Estimates, from a fitted model

# ML-estimated band gap [electron volts]; ML-estimated bulk modulus B [GPa]; ML-estimated average volume per atom [Å³]
CsFe0.3W1.7Se6: 1.09, 19, 29.1
Ba0.85Ca0.15O: 4.17, 79, 19.95
Ca0.91Cd0.09O: 5.83, 120, 13.84
Cd6SeS5: 2.22, 59, 25.4
TeP: 1.15, 26, 26.3
SrScNiO3 [Cmcm]: 2.07, 130, 12.66
Co2S3: 0.52, 100, 14.78
KHfAgTe3: 0.72, 28, 30.4
As0.9P0.1SI: 2.07, 13, 30.3
InP0.5Sb0.5: 0.58, 58, 29.4
BiSrVO5: 2.83, 50, 15.46
CdIn0.5Ga1.5S4: 3.13, 45, 23.0
Ba3SnAs2Se8: 1.22, 31, 29.6
Cs4Hf2P5S17: 2.80, 18, 27.8
KBaLiP2O7 [P21/c]: 7.04, 44, 14.38
KBiTe2: 0.58, 28, 36.3
Ga0.9Hg0.09Sb0.91Te0.1: 0.62, 56, 28.8
SrTa4S11: 1.07, 54, 21.8
Sr0.3Eu0.7Cd2Sb2: 0.44, 41, 29.6